Machine-learning estimates, not calculations

| compound | space group | case | method | result |
|---|---|---|---|---|
| monoclinic HfO2 | P21/c | B on Hf's site next to interstitial Co | surrogate HSE06 | binding energy (positive if they attract) (B_Hf(-1) + Co_i(0) → B_Hf–Co_i(-1)) 1.52 eV |
| monoclinic Ga2O3 | - | Li-for-Ga substitution adjacent to a Lu-for-Ga substitution | estimated HSE06 | binding energy (positive if they attract) (Li_Ga(-2) + Lu_Ga(0) → Li_Ga–Lu_Ga(-2)) 0.19 eV |